A dilute Al solute in Ir in Fm-3m was studied in ML-DFT (r2SCAN), where its heat of solution from its element equals -1.69 eV.
non-crystalline Ge–Sb–Te–Se (30 at.% Ge, 16 at.% Sb, 22 at.% Te and 32 at.% Se) was studied in ML-DFT (r2SCAN) (remark: a learned potential made the glass), where its static dielectric constant equals 26.8.
Within ML-DFT (r2SCAN), orthorhombic Y6Ta5Bi2N7 in Cmmm, no. 65 is found to have an energy of formation of -1.33 eV per atom.
the In0.4375Ga0.5625As–In0.5Al0.125Ga0.375As0.625P0.375 heterointerface on InP(001) was studied in ML-HSE06 + spin-orbit coupling (remark: this method failed a lab check), where its hole barrier from the first layer into the second equals 0.17 eV.
Within ML-r2SCAN+rVV10 with HSE06 band edges, 1L PbI2 on a TiC (100) electrode (remark: this method failed a lab check) is found to have an electron barrier of 0.29 eV.
Within ML-r2SCAN with HSE06 band edges, a C-on-N substitution in rhombohedral MgB9N in R-3m, no. 166 (remark: further charges may be stable) is found to have a transition level above valence band (+1/0) of 0.35 eV.
SrPt3As in P4mm was studied in ML-DFT (r2SCAN), where its plasma frequency equals 4.28 eV.
Within ML-DD-RSH-CAM, a Sn-on-In substitution in monoclinic Na3Tm2InSe6 in C2/m, no. 12 (remark: further charges may be stable; 4f levels left out) is found to have a transition level above valence band (+1/0) of 1.49 eV.